ML estimates for real and hypothetical materials

[ML-r²SCAN with HSE06 band edges] PdTe2/3C-SiC(110) (remark: this method failed a lab check): electron injection barrier = 0.41 eV
[ML-r²SCAN with HSE06's shift] non-crystalline 40Y2O3–51.9HfO2–8.1Nb2O5 (mol%) (remark: a learned potential made the glass; this method failed a lab check): estimated E_Tauc = 4.62 eV
[ML-r²SCAN] PtRhSrSi [R3m, #160]: bulk modulus B = 99 GPa
[ML-r²SCAN] non-crystalline 51.3HfO2–44ZrO2–4.7La2O3 (mol%) (remark: a learned potential made the glass): static dielectric constant = 21.8
[ML-r²SCAN] amorphous As94Sr6 oxynitride with 38% N (remark: a learned potential made the glass): formation energy = -1.24 eV atom⁻¹
[ML-HSE] TaTl2CsO4 [Imm2, #44]: total (electronic + ionic) dielectric constant = 10.5
[ML-r²SCAN] ZrV2Rh3 [P4/mmm]: bulk modulus B = 201 GPa
[ML-r²SCAN+rVV10] B2 TbMg(100)/tetragonal TiAlN2(110) [rock salt (100)] junction (remark: this method failed a lab check): work of separation W_sep = 1.94 J m-2